About these data: all values are estimated by a machine-learned model of the named method and are neither calculated nor measured. Some random noise has been added.

At the estimated DFT-HSE06 level, the sequential binding energy (energy with which the preformed neutral cluster holds one further neutral interstitial) for diamond cubic Si (Fd-3m) containing interstitial C attached to the Te3V complex is 0.9 eV.
The estimated DFT-HSE06 number for the interstitial binding energy (relative to the existing neutral cluster and a distant neutral interstitial, positive if bound) of the Ti_i defect added to the vacancy-dopant cluster P4V in diamond cubic elemental silicon (Fd-3m) is 2.0 eV.
The estimated DFT-HSE06 E$_b$ (neutral defects, energy released on pairing) for a complex of Bi incorporated on the O sublattice and Ag in an interstitial position in o-hafnium oxide (Pca2$_1$, orthorhombic) is 3.15 eV.
At the estimated r2SCAN+rVV10 level, the relaxed work of separation (cost per unit area of detaching the film, with the impurity on the more favourable face) for W(110) on orthorhombic perovskite-type LaScO3(100) with N impurities at 4.4e14 cm⁻² between them (remark: this method failed a lab check: a work of adhesion's change between two substrates) is 1.9 J m-2.
Estimated DFT-HSE06 association energy (neutral defects, positive = bound) for Be on Ge's site next to Cu on Si's site in zinc-blende SiGe (F-43m, an ordered alloy): 0.8 eV.
The estimated DFT-r2SCAN result for the film-substrate work of separation (including relaxation, with the impurity remaining on the surface where it is more stable) of Ta(110) deposited over O at a dose of 8.9e14 cm^-2 on TiAl-terminated antiperovskite-type Ti3AlN(001) (remark: not checked against measurements) is about 2.0 J m-2.
When the V(110)/rock salt-type NaF(001) stack with Si at a dose of 1.3e15 cm^-2 between the layers (remark: this method failed a lab check: a work of adhesion's change between two substrates) is treated with estimated r2SCAN+rVV10, the relaxed separation energy per unit area is 0.5 J m-2.
Using estimated DFT-HSE06, we find that the association energy for neutral defects (positive means attraction) for the complex formed by an interstitial S atom and substitutional Sb in elemental silicon-I is 0.4 eV.
What does estimated DFT-HSE06 give for the binding energy (positive if they attract) (between neutral defects) of the Mo interstitial next to the Mo interstitial in monoclinic zirconium dioxide? 0.4 eV.
Question: For the IrSi/SiGe(001) heterointerface hosting Mg at a site normally held by Si (remark: an idealized interface), what is the dopant segregation energy (best interface site relative to the semiconductor interior, negative if the interface is preferred) in estimated DFT-r2SCAN? Answer: about -1.9 eV.
For the interstitial trapping energy of the defect in diamond cubic Si (Fd-3m, No. 227) made by adding one Ta atom in an interstitial position to a vacancy with one Sn on neighbouring lattice sites (remark: all defects neutral), estimated DFT-HSE06 yields 2.4 eV.
According to estimated DFT-r2SCAN, the interface segregation energy for an interstitial F atom in the interfacial region of Ti/Si(001) (remark: an idealized interface) equals about -2.5 eV.
We consider the Sr(001)-on-Zr-terminated aluminium diboride-type ZrB2(0001) interface carrying Mn impurities at 7.7e14 cm⁻² (remark: this method has passed no lab check, and failed one on pairs that react), for which the estimated r2SCAN+rVV10 relaxed film-substrate work of separation is 2.3 J m-2.
For the interfacial dopant segregation energy for interstitial Li at the plane of contact between BaGe6 and Si(001) (remark: an idealized interface), the estimated DFT-r2SCAN value is -0.84 eV.
Estimated DFT-r2SCAN predicts the energy of segregation (dopant at the optimal interface site minus dopant in the semiconductor) for B at a site normally held by Si at an interface site in the Sn (white tin)/Si(110) stack (remark: an idealized interface) to be -0.51 eV.
